Surrogate-model predictions for possibly hypothetical materials.

We ran ML-r2SCAN on Cu2GeS3 (P-1, no. 2) and found that its vibrational free energy F_vib at T = 50 K is 37.2 meV/atom.
When CuCrO4(OH) (P21/c) is calculated with ML-r2SCAN, the vibrational free energy F_vib at T = 50 K is 106.2 meV/atom.
When CaGaTiN3 (Cc) is calculated with ML-r2SCAN, the vibrational free energy F_vib at T = 50 K is 71.1 meV/atom.
When AsLiO3 (Pbcm, no. 57) is calculated with ML-r2SCAN, the vibrational free energy F_vib at T = 50 K is 80.0 meV/atom.
We ran ML-r²SCAN+rVV10 on Ag4GeTe2Se2 (I4122, no. 98) and found that its vibrational free energy F_vib at T = 50 K is 17.2 meV/atom.
When TiB4 (R3m, no. 160) is calculated with ML-r2SCAN, the vibrational free energy F_vib at T = 50 K is 109.6 meV/atom.
When Al7Te10 (R32, no. 155) is calculated with ML-r²SCAN+rVV10, the vibrational free energy F_vib at T = 50 K is 30.6 meV/atom.
We ran ML-r²SCAN+rVV10 on Tb2V2Zn3In3Cu2 (P2/m, no. 10) and found that its vibrational free energy F_vib at T = 50 K is 25.3 meV/atom.
We ran ML-r²SCAN+rVV10 on CaZrPdS5 (C2, no. 5) and found that its vibrational free energy F_vib at T = 50 K is 38.4 meV/atom.
When HfTiO4 (Pnma) is calculated with ML-r2SCAN, the vibrational free energy F_vib at T = 50 K is 70.9 meV/atom.
We ran ML-r2SCAN on Al5P3SeS2 (P-1, no. 2) and found that its vibrational free energy F_vib at T = 50 K is 52.3 meV/atom.
When Y2ScAs3 (I4/mmm, no. 139) is calculated with ML-r2SCAN, the vibrational free energy F_vib at T = 50 K is 29.6 meV/atom.
When CaSb2F12 (C2, no. 5) is calculated with ML-r²SCAN+rVV10, the vibrational free energy F_vib at T = 50 K is 56.0 meV/atom.
We ran ML-r²SCAN+rVV10 on Cu3MoO6 (Ia-3) and found that its vibrational free energy F_vib at T = 50 K is 64.6 meV/atom.
We ran ML-r2SCAN on YMg2V2O8 (I41/acd, no. 142) and found that its vibrational free energy F_vib at T = 50 K is 73.0 meV/atom.
We ran ML-r²SCAN+rVV10 on Sr5SeO4 (C2/m, no. 12) and found that its vibrational free energy F_vib at T = 50 K is 37.7 meV/atom.